Task: estimate the ML-HSE06 result for Zn₂AsBr (space group #33).
Answer: predicted bandgap energy 2.43 eV

Q: What does ML-HSEsol give for BaAl₄Se₇ (space group #7)?
A: The predicted bandgap energy is 3.42 eV.

Task: estimate the ML-HSE06 result for MgZn₂O₃ (space group #160).
Answer: predicted bandgap energy 3.07 eV

Q: What does ML-HSE06 give for RbYSeS (space group #160)?
A: The predicted bandgap energy is 2.92 eV.